{"formula": "Si (001)/NbNi3 interface, with segregated Ir", "xc": "ML-r2SCAN with HSE06 band edges", "remark": "this method failed a lab check", "n-type barrier height [eV]": 0.62}